Surrogate-model predictions

Mg substituting for Hf and Fe at an interstitial site side by side in m-HfO2 was studied in estimated HSE06 (remark: shallow levels aren't counted), where its ε(+1/0) above the valence band maximum equals 2.5 eV.

Within ML-predicted HSE06, B on Al's site next to N on O's site in alpha-Al2O3 (R-3c) (remark: shallow levels aren't counted) is found to have a transition level above valence band (+3/+1) of 1.74 eV.

As substituting for Ge next to a Zn atom occupying a Ge site in rutile GeO2 was studied in surrogate HSE06 (remark: shallow levels aren't counted), where its 0/-1 thermodynamic level (from VBM) equals 0.9 eV.

Within estimated HSE06, one Fe atom in an interstitial position directly beside a single Re atom replacing Si in low quartz (SiO2) (remark: shallow levels aren't counted) is found to have a E(+2/+1) − E_VBM of 2.52 eV.

The 1NN complex of a single Ca atom replacing Zr with interstitial Fe in monoclinic ZrO2 (P21/c) was studied in ML-estimated HSE06 (remark: shallow levels aren't counted), where its ε(-1/-2) above the valence band maximum equals 4.2 eV.

The nearest-neighbour pair of S occupying one O site and an interstitial Na atom in β-Ga2O3 was studied in surrogate HSE06 (remark: shallow levels aren't counted), where its ε(+5/+3) above the valence band maximum equals 0.88 eV.

The Si-on-Ca substitution directly beside the Re_Ca substitutional defect in fluorite CaF2 was studied in ML-predicted HSE06 (remark: shallow levels aren't counted), where its energy of the +1/0 transition above the valence band top equals 6.55 eV.

Within ML-estimated HSE06, the Pd_Si substitutional defect paired with substitutional Mo on the Si site at nearest-neighbour distance in diamond cubic Si (Fd-3m) (remark: shallow levels aren't counted) is found to have a transition level above valence band (0/-1) of 1.01 eV.

The Ta-on-Mo substitution and Li at a site normally held by Mo on neighbouring sites in 2H-MoS2 (P63/mmc) was studied in surrogate HSE06 (remark: shallow levels aren't counted), where its thermodynamic charge transition level (-1/-2) from the valence band equals 0.69 eV.

Within ML-HSE06, Cd on Zr's site next to a vacancy of Zr in Hf0.5Zr0.5O2 in hafnia's polar orthorhombic form, with Hf and Zr in alternate (001) planes (remark: shallow levels aren't counted) is found to have a -1/-2 level relative to the VBM of 1.46 eV.

Sb on C's site next to Sn on C's site in 4H-SiC was studied in ML-HSE06 (remark: shallow levels aren't counted), where its E(+2/+1) − E_VBM equals 0.61 eV.

Within estimated HSE06, a nearest-neighbor pair of F at a N site and a C_N substitution in wurtzite GaN (remark: shallow levels aren't counted) is found to have a ε(+1/-1) above the valence band maximum of 3.03 eV.

Within ML-estimated HSE06, substitutional W on the B sublattice beside Sn replacing a B atom in bulk hexagonal BN (remark: shallow levels aren't counted) is found to have a +1/0 thermodynamic level (from VBM) of 2.7 eV.

Scandium substituting for aluminum paired with an iron atom at an interstitial site in wurtzite AlN (P63mc) was studied in ML-estimated HSE06 (remark: shallow levels aren't counted), where its transition level above valence band (+2/+1) equals 1.19 eV.

A nearest-neighbor pair of an oxygen atom occupying an yttrium site and an Ag_Y substitution in bixbyite Y2O3 was studied in ML-predicted HSE06 (remark: shallow levels aren't counted), where its ε(-2/-3) referenced to the valence band edge equals 3.32 eV.

An interstitial Na atom paired with the F-on-O substitution at nearest-neighbour distance in bixbyite Sc2O3 was studied in estimated HSE06 (remark: shallow levels aren't counted), where its location of ε(0/-2) above the valence band edge equals 5.64 eV.